Surrogate-model predictions

{"formula": "monoclinic HfO₂", "sg": "P2₁/c, no. 14", "case": "Beᵢ-Ba(Hf) pair", "xc": "surrogate hybrid DFT (HSE06)", "binding energy Eb (Ba(Hf)′′ + Beᵢ× → (Ba(Hf)-Beᵢ)′′, energy cost of separating the pair) [eV]": 0.5}
{"formula": "4H-SiC", "case": "Mg(Si)-Ag(Si) pair", "xc": "estimated hybrid DFT (HSE06)", "binding energy Eb (Ag(Si)′ + Mg(Si)′′ → (Ag(Si)-Mg(Si))′′′, energy cost of separating the pair) [eV]": -0.53}